Compound; Space group; Case; Theory; Remark; Result
1L MoSi₂N₄ supported on Td-MoTe₂; -; -; ML-r²SCAN+rVV10 with HSE06 band edges; this method failed a lab check; electron Schottky barrier 1.03 eV
Mg2TeSe; I-42d; -; ML-r²SCAN+rVV10; -; hole effective mass m_p* 1.21 m0
HfCd8Sn3Ge4P16; I-4; temperature: 300; ML-DFT-r2SCAN; -; isotopically pure average lattice thermal conductivity at 300 K (r2SCAN, BTE) 9.8 W/(m K)
amorphous HfO₂/Ta₂O₅-doped ZrO₂ (13 mol% HfO₂ and 8.7 mol% Ta₂O₅); -; -; ML-DFT-r2SCAN; a learned potential made the glass; static dielectric constant ε_0 22.9